# Properties predicted by machine learning for real and hypothetical materials (not calculations)

1. NiBi2/gallium arsenide (001) metal-semiconductor junction: ML-r²SCAN with HSE06 band edges (remark: this method failed a lab check) n-type SBH 0.7 eV
2. sodium/β-Ga2O3(010) metal-semiconductor junction: ML-r²SCAN with HSE06 band edges (remark: this method failed a lab check) n-type SBH 0.4 eV
3. YRh5/c-BN(110) metal-semiconductor junction: ML-r²SCAN with HSE06 band edges (remark: this method failed a lab check) n-type SBH 2.8 eV
4. YRh5 on GaSb(110): ML-r²SCAN with HSE06 band edges (remark: this method failed a lab check) n-type SBH 0.4 eV
5. ZrBi/4H-SiC(0001) metal-semiconductor junction: ML-r²SCAN with HSE06 band edges (remark: this method failed a lab check) n-type SBH 1.2 eV
6. Zr2Si on F-terminated diamond(110): ML-r²SCAN with HSE06 band edges (remark: this method failed a lab check) n-type SBH 0.8 eV
7. ScNiSi/F-terminated diamond(110) metal-semiconductor junction: ML-r²SCAN with HSE06 band edges (remark: this method failed a lab check) n-type SBH 1.1 eV
8. Ta2Co/6H-SiC(0001) metal-semiconductor junction: ML-r²SCAN with HSE06 band edges (remark: this method failed a lab check) n-type SBH 0.9 eV
9. niobium monoxide/β-Ga2O3(001) metal-semiconductor junction: ML-r²SCAN with HSE06 band edges (remark: this method failed a lab check) n-type SBH 0.2 eV
10. SrGe on ZnO(0001): ML-r²SCAN with HSE06 band edges (remark: this method failed a lab check) n-type SBH -0.8 eV
11. ZrCr2/aluminum arsenide (001) metal-semiconductor junction: ML-r²SCAN with HSE06 band edges (remark: this method failed a lab check) n-type SBH 0.7 eV
12. rhodium silicide/Ga2AsP(001) metal-semiconductor junction: ML-r²SCAN with HSE06 band edges (remark: this method failed a lab check) n-type SBH 1.2 eV
13. ZrRu2/silicon(110) metal-semiconductor junction, with W segregated at the interface: ML-r²SCAN with HSE06 band edges (remark: this method failed a lab check) n-type SBH 0.4 eV
14. palladium silicide/zinc oxide (000-1) metal-semiconductor junction: ML-r²SCAN with HSE06 band edges (remark: this method failed a lab check) n-type SBH 0.6 eV
15. VNi3 on In2AsP(110): ML-r²SCAN with HSE06 band edges (remark: this method failed a lab check) n-type SBH -0.1 eV
16. MoIr on SiGe(110): ML-r²SCAN with HSE06 band edges (remark: this method failed a lab check) n-type SBH 0.7 eV
17. La2Ni3/zinc telluride (110) metal-semiconductor junction: ML-r²SCAN with HSE06 band edges (remark: this method failed a lab check) n-type SBH 0.7 eV
18. Pt2Ga3/gallium nitride (000-1) metal-semiconductor junction: ML-r²SCAN with HSE06 band edges (remark: this method failed a lab check) n-type SBH 1.2 eV
19. tungsten carbide/silicon(111) metal-semiconductor junction: ML-r²SCAN with HSE06 band edges (remark: this method failed a lab check) n-type SBH 0.5 eV
20. TaRh3/silicon(001) metal-semiconductor junction, with H segregated at the interface: ML-r²SCAN with HSE06 band edges (remark: this method failed a lab check) n-type SBH 0.6 eV
21. dinickel boride/zinc sulfide (001) metal-semiconductor junction: ML-r²SCAN with HSE06 band edges (remark: this method failed a lab check) n-type SBH 1.4 eV
22. Er5Si3 on GaN(10-10): ML-r²SCAN with HSE06 band edges (remark: this method failed a lab check; 4f levels left out) n-type SBH 0.8 eV
23. NbNi3/silicon(111) metal-semiconductor junction: ML-r²SCAN with HSE06 band edges (remark: this method failed a lab check) n-type SBH 0.5 eV
24. ErPt2/c-BN(110) metal-semiconductor junction: ML-r²SCAN with HSE06 band edges (remark: this method failed a lab check; 4f levels left out) n-type SBH 2.6 eV